# Estimates from a network trained on simulations for real and hypothetical materials (not simulated directly)

Within ML-hybrid DFT (HSE06), Co7Ba6F26 in Cm is found to have an estimated energy band gap of 4.70 eV. the largely disordered Tl3Ti/a-SiO2 interface was studied in ML-DFT (r2SCAN) (remark: a learned potential made the glass), where its rigid work of separation equals 0.43 J/m^2.